ML estimates for real and hypothetical materials.

ML-r2SCAN shifted to the HSE06 gap gives Bi2 Cl1 Dy1 O4 [P4/mmm] an index of refraction along c at a wavelength of 589 nm of 2.25. ML-r2SCAN shifted to the HSE06 gap predicts that Ba6 F10 S5 Sr4 [I4/mmm] has an index of refraction along c at a wavelength of 589 nm of 1.90. ML-r2SCAN+rVV10 shifted to the HSE06 gap predicts that Ca3 Te4 Zn1 [P4/mmm] has an index of refraction along c at a wavelength of 589 nm of 3.02. ML-r2SCAN+rVV10 shifted to the HSE06 gap gives At2 Zn1 [P-3m1] an index of refraction along c at a wavelength of 589 nm of 2.76. ML-r2SCAN+rVV10 shifted to the HSE06 gap predicts that SrCa5Ge2Se4S4 [Cm] has an index of refraction along c at a wavelength of 589 nm of 2.74. ML-r2SCAN+rVV10 shifted to the HSE06 gap predicts that C11H10N2O6 [P-1] has an index of refraction along c at a wavelength of 589 nm of 1.80. ML-r2SCAN+rVV10 shifted to the HSE06 gap predicts that Br2 H4 K3 Rb3 [P-3m1] has an index of refraction along c at a wavelength of 589 nm of 1.63. ML-r2SCAN+rVV10 shifted to the HSE06 gap predicts that KAg2PSe4 [I222] has an index of refraction along c at a wavelength of 589 nm of 2.69.